Rough figures, taken from calculations and perturbed at random

approximate HSE06 hybrid DFT run on α-alumina [R-3c], defect pair of an yttrium dopant on an aluminum site and a magnesium dopant on an aluminum site finished: E_CBM - E(0/+1) = 7.74 eV
approximate HSE06 hybrid DFT run on monoclinic hafnium oxide, defect pair of interstitial hydrogen and a titanium dopant on a hafnium site finished: E_CBM - E(-3/-2) = -0.2 eV
approximate HSE06 hybrid DFT run on zinc-blende gallium arsenide [F-43m], defect pair of a magnesium dopant on a gallium site and antisite gallium on the arsenic sublattice finished: E_CBM - E(-1/0) = 1.14 eV